Surrogate-model predictions

When Ga on Si's site next to interstitial vanadium (V, which isn't a vacancy) in zinc-blende SiGe [F-43m] (an ordered alloy) is calculated with ML-predicted hybrid DFT (HSE06) (remark: shallow levels aren't counted), the ε(+1/0) − Ev is 0.6 eV.

We ran ML-estimated HSE06 on Co at an interstitial site next to the Ni interstitial in h-BN and found that its association energy for Co_i(-1) + Ni_i(0) → Co_i–Ni_i(-1) is 2.37 eV.

We ran ML-predicted HSE06 on the Al_Zn-C_i pair in zinc-blende ZnSe [F-43m] (remark: shallow levels aren't counted) and found that its depth of the 0/-1 level below the CBM is 0.04 eV.

We ran ML-predicted HSE06 on Cl at an O site paired with a W atom occupying a Ge site in argutite (GeO2) (remark: shallow levels aren't counted) and found that its energy of the +2/+1 transition above the valence band top is 2.62 eV.

We ran estimated HSE06 on Li on Ti's site next to interstitial Cu in rutile TiO2 [P42/mnm] and found that its binding energy for Li_Ti(-1) + Cu_i(+2) → Li_Ti–Cu_i(+1) is 0.72 eV.

We ran ML-estimated HSE06 on Zn on Si's site next to interstitial O in α-quartz SiO2 and found that its binding energy of the pair in charge state 0 is 2.23 eV.

When the Cl_C-Na_i pair in 4H-SiC is calculated with ML-estimated HSE06 (remark: shallow levels aren't counted), the CBM-referenced depth of ε(+4/+3) is 2.03 eV.

We ran surrogate r2SCAN on Co atom at an interstitial site with charge 0 in bixbyite Sc2O3 and found that its migration barrier is 0.97 eV.

We ran surrogate r2SCAN on N-site Ta with an adjacent N vacancy in TiN [Fm-3m] (rock-salt) and found that its migration barrier is 3.74 eV.

We ran ML-estimated HSE06 on Ge on Si's site next to P on Si's site in silicon and found that its binding energy (Fermi level at the conduction band's bottom) is -0.01 eV.

We ran estimated HSE06 on a complex of Re at a site normally held by La and Mg at a site normally held by La at nearest-neighbour separation in hexagonal La2O3 and found that its binding energy (positive if they attract) (Fermi level at the conduction band's bottom) is -0.2 eV.

When Na on the In site beside an As_In substitution in zinc-blende InP [F-43m] is calculated with surrogate HSE06, the energy gain upon As_In(+2) + Na_In(-2) → As_In–Na_In(0) is 1.33 eV.

We ran ML-HSE06 on the first-neighbour pair formed by one Ca atom in place of a host Hf atom and the Si_O substitutional defect in monoclinic HfO2 [P21/c] and found that its defect-pair binding energy for Ca_Hf(-2) + Si_O(+2) → Ca_Hf–Si_O(0) is 1.83 eV.

We ran ML-estimated HSE06 on the first-neighbour pair formed by the Cl_i defect and a vacancy left by a missing O atom in orthorhombic Si2N2O and found that its charge-neutral pair binding energy is 2.15 eV.

We ran ML-estimated HSE06 on W at an Al site beside Sn in place of one Al atom in w-AlN and found that its pair binding energy (Sn_Al(+1) + W_Al(0) → Sn_Al–W_Al(+1)) is 0.16 eV.

We ran ML-predicted HSE06 on substitutional As on the Zn site in the first coordination shell of an extra Na atom between lattice sites in wurtzite ZnO and found that its pair binding energy for a Fermi level at the valence band's top is -1.42 eV.

When Ga in place of one Al atom next to substitutional N on the O sublattice in α-Al2O3 is calculated with ML-predicted HSE06 (remark: shallow levels aren't counted), the transition level below conduction band (+4/+3) is 8 eV.

When Au interstitial [+1] in GaSb (zinc-blende) is calculated with ML-predicted r2SCAN, the migration energy is 0.36 eV.

We ran surrogate HSE06 on a complex of a Cl_As substitution and nitrogen on the arsenic site in zinc-blende GaAs (remark: shallow levels aren't counted) and found that its +2/+1 ionization level above the VBM is 0.88 eV.

We ran surrogate HSE06 on F on O's site next to W on In's site in InGaZnO4 [P2/m] (an ordered alloy) and found that its fixed-charge binding energy (q = +2) is -0.35 eV.

We ran estimated HSE06 on the 1NN complex of the Cl interstitial with one Sr atom in place of a host In atom in CuAu-I ordered InGaAs2 [P-4m2] (an ordered alloy) and found that its binding energy with the Fermi level at mid-gap is 0.69 eV.

We ran ML-r2SCAN on the interstitial Ta atom, q = +4 in GaN [P63mc] (wurtzite) and found that its migration enthalpy is 1.67 eV.

When Sr on interstitial sites in the +2 charge state in Ga2O3 [C2/m] (β-phase) is calculated with ML-predicted HSE06, the migration energy is 0.85 eV.

When Te on interstitial sites, q = 0 in tetragonal ZrO2 is calculated with ML-r2SCAN, the kinetic barrier to long-range diffusion is 1.04 eV.